Surrogate-model predictions

ZnAl2O4(100) [Fd-3m] with a GeTe(100) [Fm-3m] overlayer by ML-predicted r²SCAN+rVV10 → ideal work of separation (W_sep) 1.1 J m-2
Pbcn W2C(101) on Fd-3m PrMg2(111) by ML-predicted r²SCAN+rVV10 → ideal work of separation (W_sep) 3.5 J m-2
NaN3(11-20) [R-3m] with an AlB2(10-11) [P6/mmm] overlayer by ML-predicted r²SCAN+rVV10 (remark: this method failed a lab check: work of separation) → ideal work of separation (W_sep) 0.5 J m-2
Sr2Si(100) [Pnma] with a Ga2O3(10-11) [R-3c] overlayer by ML-predicted r²SCAN+rVV10 → ideal work of separation (W_sep) 2.3 J m-2
NiAl(110) on a CaMoO4(001) (scheelite structure) substrate by ML-predicted r²SCAN+rVV10 (remark: this method failed a lab check: a work of adhesion's change between two substrates) → separation work 0.8 J m-2
Cu2CdSnS4(001) [I-42m] with a CoAsS(010) [Pca2_1] overlayer by ML-predicted r²SCAN+rVV10 → ideal work of separation (W_sep) 0.7 J m-2
AgMg(110) on a HfSiO4(101) (zircon structure) substrate by ML-predicted r²SCAN+rVV10 (remark: this method failed a lab check: a work of adhesion's change between two substrates) → separation work 1.4 J m-2
Ti(0001) on a MgO(110) (rock salt structure) substrate by ML-predicted r²SCAN+rVV10 (remark: this method failed a lab check: a work of adhesion's change between two substrates) → separation work 2.8 J m-2
ZnS(10-10) [P6_3mc] [4H polytype] with a PdCoO2(0001) [R-3m] overlayer by ML-predicted r²SCAN+rVV10 (remark: this method failed a lab check: work of separation) → ideal work of separation (W_sep) 2.2 J m-2
Ra(100) [Im-3m] with a ZrN(100) [Fm-3m] overlayer by ML-predicted r²SCAN+rVV10 → ideal work of separation (W_sep) 0.6 J m-2
Mg2Sn(111) [Fm-3m] with a Ni3Sn4(001) [C2/m] overlayer by ML-predicted r²SCAN+rVV10 (remark: this method failed a lab check: work of separation) → ideal work of separation (W_sep) 1.1 J m-2
Cu3Au(111) on a N-terminated MoN(11−20) (δ-MoN structure) substrate by ML-predicted r²SCAN+rVV10 (remark: this method has passed no lab check, and failed one on pairs that react) → separation work 1.7 J m-2